Machine-learning estimates, not calculations

{"formula": "monoclinic ZrO2", "case": "Nb_Zr substitution next to a S atom occupying an O site", "xc": "ML-estimated HSE06", "binding energy for all-neutral constituents [eV]": 0.31}
{"formula": "Si", "case": "pair made of interstitial vanadium and interstitial chromium", "xc": "ML-predicted DFT-HSE06", "pair binding energy (Crᵢ⁺¹ + vanadiumᵢ⁰ ⇌ (Crᵢ–vanadiumᵢ)⁺¹, isolated defects minus complex) [eV]": 1.03}
{"formula": "h-BN", "sg": "P63/mmc", "case": "Cl_N substitutional defect with C on the B sublattice as its nearest neighbour", "xc": "surrogate HSE06", "binding energy with pair and constituents neutral [eV]": 1.85}
{"formula": "HfSiO4", "sg": "I41/amd", "case": "Fe interstitial and P at a site normally held by O on neighbouring sites", "xc": "surrogate HSE06", "binding energy (positive if they attract) (Fermi level at the valence band's top) [eV]": -4.38}
{"formula": "4H-SiC", "case": "C_Si-Cu_i pair", "xc": "ML-estimated HSE06", "neutral binding energy [eV]": 1.55}
{"formula": "zinc-blende GaAs", "case": "substitutional S on the As site and interstitial Fe on neighbouring sites", "xc": "surrogate HSE06", "binding energy (positive if they attract) (Fermi level at the valence band's top) [eV]": -0.38}
{"formula": "quartz (SiO2)", "sg": "P3221", "case": "iron interstitial beside a vacant silicon site", "xc": "ML-predicted HSE06", "complex binding energy, v_Si(-2) + Fe_i(+1) → v_Si–Fe_i(-1) [eV]": 5.77}
{"formula": "wurtzite ZnO", "sg": "P63mc", "case": "1NN complex of interstitial Cl with N at an interstitial site", "xc": "surrogate HSE06", "complex binding energy, Cl_i(+1) + N_i(+1) → Cl_i–N_i(+2) [eV]": 0}
{"formula": "bixbyite In2O3", "case": "Ba_In-Ca_In pair", "xc": "estimated HSE06", "binding energy with the Fermi level at the conduction band's bottom [eV]": -0.35}
{"formula": "monoclinic HfO2", "sg": "P21/c", "case": "Nb on Hf's site next to W on Hf's site", "xc": "surrogate HSE06", "energy released by the reaction Nb_Hf(+1) + W_Hf(+1) → Nb_Hf–W_Hf(+2) [eV]": -0.11}
{"formula": "wurtzite AlN", "case": "first-neighbour pair formed by Sr on the Al sublattice and Fe occupying one Al site", "xc": "surrogate HSE06", "stabilization energy of the pair in Fe_Al(0) + Sr_Al(0) → Fe_Al–Sr_Al(0) [eV]": 0.5}
{"formula": "rutile TiO2", "sg": "P42/mnm", "case": "antimony at a titanium site paired with a W_Ti substitution", "xc": "ML-predicted HSE06", "binding energy (positive if they attract) (Sb_Ti(0) + W_Ti(-1) → Sb_Ti–W_Ti(-1)) [eV]": 0.04}
{"formula": "zinc-blende CdTe", "case": "Ca on Cd's site next to W on Cd's site", "xc": "estimated HSE06", "pair binding energy for a Fermi level at the conduction band's bottom [eV]": 0.09}
{"formula": "rutile GeO2", "case": "nearest-neighbor pair of a Cr interstitial and substitutional Zn on the Ge sublattice", "xc": "ML-predicted HSE06", "complex binding energy with E_F at the valence band's top [eV]": 1.44}
{"formula": "diamond", "case": "first-neighbour pair formed by B substituting for C and interstitial N", "xc": "ML-predicted HSE06", "complex binding energy, B_C(-1) + N_i(-1) → B_C–N_i(-2) [eV]": -0.93}
{"formula": "zinc-blende InP", "sg": "F-43m", "case": "complex of substitutional Nb on the In site and S substituting for P at nearest-neighbour separation", "xc": "ML-estimated HSE06", "stabilization energy of the pair in Nb_In(+2) + S_P(+1) → Nb_In–S_P(+3) [eV]": -0.93}
{"formula": "3C-GaP", "case": "Be occupying one Ga site adjacent to Ta substituting for Ga", "xc": "ML-predicted HSE06", "neutral binding energy [eV]": 1.73}
{"formula": "tetragonal SrTiO3", "sg": "I4/mcm", "case": "complex of Sc in place of one Ti atom and Y at a Sr site", "xc": "ML-predicted HSE06", "complex binding energy for total charge 0 [eV]": -0.12}
{"formula": "tungstenite (WS2)", "sg": "P63/mmc", "case": "Si on W's site next to Si on W's site", "xc": "ML-estimated HSE06", "energy lowering upon pairing, Si_W(-2) + Si_W(-1) → Si_W–Si_W(-3) [eV]": -0.6}
{"formula": "beta-Si3N4", "sg": "P63/m", "case": "Ga atom occupying a Si site paired with a Ti_Si substitution", "xc": "surrogate HSE06", "binding energy, neutral complex from neutral partners [eV]": 0.04}
{"formula": "θ-Al2O3", "case": "Ti substituting for Al and one Ta atom in place of a host Al atom on neighbouring sites", "xc": "surrogate HSE06", "reaction energy gain for Ta_Al(0) + Ti_Al(0) → Ta_Al–Ti_Al(0) [eV]": 0.66}
{"formula": "HfZrO4", "sg": "Pc", "case": "iron at a zirconium site paired with a N_i interstitial, an ordered alloy", "xc": "estimated HSE06", "stabilization energy of the pair in Fe_Zr(-4) + N_i(-1) → Fe_Zr–N_i(-5) [eV]": -0.11}
{"formula": "wurtzite GaN", "case": "In on Ga's site next to W on Ga's site", "xc": "ML-estimated HSE06", "binding energy of the pair in charge state +3 [eV]": -0.02}
{"formula": "rutile SnO2", "case": "Si_Sn-Na_i pair", "xc": "estimated HSE06", "energy gain upon Si_Sn(0) + Na_i(+1) → Si_Sn–Na_i(+1) [eV]": 0.35}
{"formula": "SiGe, ordered as zinc blende (the real alloy is random)", "case": "interstitial N in the first coordination shell of one Co atom in an interstitial position", "xc": "ML-estimated HSE06", "binding energy for all-neutral constituents [eV]": 1.57}
{"formula": "zinc-blende GaSb", "sg": "F-43m", "case": "complex of Re replacing a Ga atom and Si on the Sb site", "xc": "ML-predicted HSE06", "binding energy for all-neutral constituents [eV]": 0.64}
{"formula": "Cu2O", "sg": "Pn-3m", "case": "Si_O-Ta_Cu complex", "xc": "ML-estimated HSE06", "binding energy of the +1 complex [eV]": 0.46}